A fitted model's guesses for real and hypothetical materials (not simulated directly):

Be3MoN4 (Pmn21) by ML-r2SCAN => static dielectric constant κ 12.2
INaO6Pb2 (No. 205) by ML-r2SCAN and HSE06 => static dielectric constant κ 28.6
GdO3Sm (No. 161) by ML-r2SCAN+U, with HSE06's ε∞ => static dielectric constant κ 17.6
N3O21Sc17 (No. 1) by ML-r2SCAN => static dielectric constant κ 19.1